formula; symmetry; functional; ΔE to next CB (same spin) [eV]
cubic Eu2Ge2O7; Fd-3m; ML-r²SCAN; 0.01
orthorhombic Rb2LiNpCl6; Cmm2; ML-r²SCAN+rVV10; 0.02
triclinic Pb2ReCl8; P-1; ML-r²SCAN+rVV10; 0.03
Zn2GaMoO5; P321; ML-r²SCAN+U; 1.70
monoclinic C4H8NiN2O6; P21/c; ML-r²SCAN+rVV10; 0.01
monoclinic Ba2RuS2Se2; C2/m; ML-r²SCAN; 0.10
hexagonal VPS4; P63mc; ML-r²SCAN+U; 0.02
orthorhombic MnKO3; Cmcm; ML-r²SCAN+U; 0.03
trigonal Cu3SeCl7; P3; ML-r²SCAN+U+rVV10; 0.15
monoclinic Na2ZnMn2O6; C2/m; ML-r²SCAN+U; 0.15
cubic Zr2Co2O7; Fd-3m; ML-r²SCAN+U; 0.03
tetragonal MgMnF4; I41/a; ML-r²SCAN+U; 1.71
monoclinic YCr2ZrO6; P21; ML-r²SCAN; 0.09
trigonal NaCuMgO6; P312; ML-r²SCAN; 0.08
K2MoOF5; I4mm; ML-r²SCAN+U+rVV10; 0.03
monoclinic BaCoCrO6; P2/m; ML-r²SCAN+U; 0.02